| Compound | Space group | Functional | c-axis electron effective mass [m_e] |
|---|---|---|---|
| BaLa$_2$O$_4$ | No. 10 | ML-r²SCAN | 0.77 |
| Si$_2$Te$_2$SeS | No. 5 | ML-r²SCAN+rVV10 | 0.53 |
| Nb$_3$H$_7$Se$_9$Br$_5$N$_7$ | No. 1 | ML-r²SCAN+rVV10 | 2.9 |
| Sr$_2$MgSnSe$_4$ | No. 82 | ML-r²SCAN | 0.67 |
| AgBiNpS$_4$ | No. 74 | ML-r²SCAN+rVV10 | 9.6 |
| RbKMg$_2$P$_2$ | No. 99 | ML-r²SCAN+rVV10 | 0.284 |
| AgAc$_2$F$_7$ | No. 65 | ML-r²SCAN | 0.63 |
| AlGa$_4$Au$_3$Br$_{16}$ | No. 82 | ML-r²SCAN+rVV10 | 0.55 |
| MgNi$_2$O$_5$ | No. 63 | ML-r²SCAN+U | 2.79 |
| LiIrTl2H6 | P-3m1 | ML-r²SCAN+rVV10 | 0.50 |
| Ga$_4$Sb$_3$As | No. 186 | ML-r²SCAN+rVV10 | 0.071 |
| Ba$_4$AlTaO$_8$ | No. 65 | ML-r²SCAN | 0.94 |
| Hf2V2WO12 | P-1 | ML-r²SCAN | 2.31 |
| Ba$_2$HgF$_6$ | No. 71 | ML-r²SCAN | 0.88 |
| Ba$_2$BRuO$_6$ | No. 166 | ML-r²SCAN | 6.3 |
| Sr$_6$CaMg$_2$Bi$_4$P$_2$ | No. 139 | ML-r²SCAN+rVV10 | 0.67 |
| LiNbBr$_2$F$_4$ | No. 113 | ML-r²SCAN+rVV10 | 13.4 |
| LuAuS$_2$ | No. 194 | ML-r²SCAN+rVV10 | 0.40 |
| VSCl | No. 119 | ML-r²SCAN+rVV10 | 9.5 |
| K$_2$Li$_2$SeS | No. 99 | ML-r²SCAN | 0.32 |
| SrCa$_2$Zr$_3$P$_6$O$_{24}$ | No. 164 | ML-r²SCAN | 10.2 |
| Cs3MnVPtCl13 | P4/mbm | ML-r²SCAN+U | 5.2 |
| Sr$_4$CrPaO$_8$ | No. 65 | ML-r²SCAN+U | 7.2 |
| TeOCl$_4$ | No. 79 | ML-r²SCAN+rVV10 | 1.12 |
| Lu$_2$BeO$_4$ | No. 70 | ML-r²SCAN | 0.48 |
| TlAuThSe3 | Cmcm | ML-r²SCAN+rVV10 | 1.45 |
| SrCaNiF$_7$ | No. 5 | ML-r²SCAN+U | 7.6 |
| CsBeI$_3$ | No. 12 | ML-r²SCAN+rVV10 | 1.00 |
| FrLaPH | P4/nmm | ML-r²SCAN | 1.02 |
| AgLiHgTe$_2$ | No. 90 | ML-r²SCAN+rVV10 | 0.177 |
| BaCrFeSiO6 | P-1 | ML-r²SCAN+U | 14.1 |
| Fr$_2$Ba$_2$InRhS$_8$ | No. 84 | ML-r²SCAN+rVV10 | 3.7 |